Formula; Symmetry; System; Theory; Remark; Result
monolayer WSSe (S side down) on NiTe2; -; -; ML-r²SCAN+rVV10; -; unrelaxed W_sep 0.29 J m-2
bilayer NbOsTe4; -; -; ML-r²SCAN+rVV10; this method failed a lab check; separation energy per unit area 0.374 J m-2
Sr6SnGe2; No. 71; neutral tin vacancy (V_Sn), Sn-rich growth conditions; ML-DFT-r2SCAN; -; E_f 2.90 eV
NaBaInS3; No. 63; -; ML-DFT-HSE06; -; high-frequency dielectric constant 4.62
graphite–single-layer MoSSe (S side down) interface; -; -; ML-r²SCAN+rVV10 with HSE06 band edges; this method failed a lab check; Schottky barrier Φn 0.21 eV
ZnMn4S8; F-43m; -; ML-r²SCAN+rVV10; without LO-TO splitting; highest optical phonon frequency at Γ 368 cm-1
Na4Sr8Li9Ag3S16; No. 11; -; ML-r²SCAN+rVV10; -; static dielectric constant 12.1
Tm2ZrSi2S9; No. 148; -; ML-r²SCAN+rVV10, quasi-harmonic to first order; -; average linear CTE at 300 K (r2SCAN) 8.9 ×10⁻⁶ K⁻¹
Cs2Cu3Au3S4; P-1; (11-1) surface, from the bulk band edges; ML-r²SCAN+rVV10; -; valence band maximum below the vacuum level 4.44 eV
hexagonal NbAu2(11-20) on a cubic PbS(100) substrate; -; -; ML-r²SCAN+rVV10; this method failed a lab check; work of separation per unit area 1.62 J m-2
IrRu6; R-3; (12-30) surface; ML-DFT-r2SCAN; -; specific surface energy 3.00 J m-2
Rb6Ag2O3F4; No. 4; -; ML-DFT-r2SCAN; -; static dielectric constant 8.1
ScZr2N3; No. 71; -; ML-DFT-r2SCAN; -; K0 250 GPa
KHSO4·H2O; No. 9; (010) face, from the bulk band edges; ML-DFT-HSE06; -; valence band maximum below the vacuum level 8.36 eV
In0.9375Ga0.0625As0.9375Sb0.0625/In0.5Ga0.5As0.9375Sb0.0625 heterojunction, (110) orientation, at the in-plane lattice constant of In0.75Al0.25As; -; -; ML-HSE06 with spin–orbit coupling; this method failed a lab check; valence band lineup (In0.9375Ga0.0625As0.9375Sb0.0625 measured from In0.5Ga0.5As0.9375Sb0.0625) 0.07 eV
AgCrSnS4; Imma; -; ML-r²SCAN and PBEsol+U; -; static dielectric constant 14.1